Estimates, from a fitted model

ML-estimated index of refraction:
CaSO3, 1.7
Na2SeN2O5, 1.6
CoPbClF5, 1.7
La3AlO6 [Cmc21], 1.9
thallium potassium aluminum oxide Tl₀.₂K₀.₈AlO₂, 1.7
KAgO₂C₂, 1.8
rubidium barium fluoride RbBaF₃, 1.4
molybdenum nitride MoN₂, 4.0